{"formula": "CaSiF6", "sg": "P-31c", "case": "(Si_Ca + Ca_Si) defect complex, charge: 0", "xc": "ML-DFT (r2SCAN)", "swap energy ΔE_swap for two nearby atoms [eV]": 5.76}
{"formula": "GaNi2Si", "sg": "R-3m", "case": "(Ni_Si + Si_Ni) defect complex, charge: 0", "xc": "ML-DFT (r2SCAN)", "swap energy ΔE_swap for two nearby atoms [eV]": 1.73}
{"formula": "Cr5Ge6Mo5", "sg": "I4/mcm", "case": "(Ge_Mo + Mo_Ge) defect complex, charge: 0", "xc": "ML-DFT (r2SCAN)", "swap energy ΔE_swap for two nearby atoms [eV]": 1.44}
{"formula": "Mn3Al2", "sg": "Pnma", "case": "(Mn_Al + Al_Mn) defect complex, charge: 0", "xc": "ML-DFT (r2SCAN)", "swap energy ΔE_swap for two nearby atoms [eV]": 0.71}
{"formula": "ZrCo2", "sg": "Fd-3m", "case": "(Co_Zr + Zr_Co) defect complex, charge: 0", "xc": "ML-DFT (r2SCAN)", "swap energy ΔE_swap for two nearby atoms [eV]": 1.54}
{"formula": "Sc4Ni5P4Rh5", "sg": "C2/m", "case": "(Rh_P + P_Rh) defect complex, charge: 0", "xc": "ML-DFT (r2SCAN)", "swap energy ΔE_swap for two nearby atoms [eV]": 1.91}
{"formula": "Ca3Sc2Zn5Ir5", "sg": "P213", "case": "Ir and Zn on each other's sites, charge: 0", "xc": "ML-DFT (r2SCAN)", "swap energy ΔE_swap for two nearby atoms [eV]": 0.84}
{"formula": "LaHgPb", "sg": "P63mc", "case": "(Hg_Pb + Pb_Hg) defect complex, charge: 0", "xc": "ML-DFT (r2SCAN)", "swap energy ΔE_swap for two nearby atoms [eV]": 0.21}
{"formula": "Na2MoO2F4", "sg": "P21/c", "case": "(O_Na + Na_O) defect complex, charge: 0", "xc": "ML-r2SCAN+rVV10", "swap energy ΔE_swap for two nearby atoms [eV]": 3.13}
{"formula": "Ag2ZnAl", "sg": "P4/mmm", "case": "(Zn_Al + Al_Zn) defect complex, charge: 0", "xc": "ML-DFT (r2SCAN)", "swap energy ΔE_swap for two nearby atoms [eV]": 0.06}
{"formula": "Ti3AsN", "sg": "Cmcm", "case": "(As_Ti + Ti_As) defect complex, charge: 0", "xc": "ML-DFT (r2SCAN)", "swap energy ΔE_swap for two nearby atoms [eV]": 6.04}
{"formula": "Ta8Zn", "sg": "I4/mmm", "case": "(Zn_Ta + Ta_Zn) defect complex, charge: 0", "xc": "ML-DFT (r2SCAN)", "swap energy ΔE_swap for two nearby atoms [eV]": 0.30}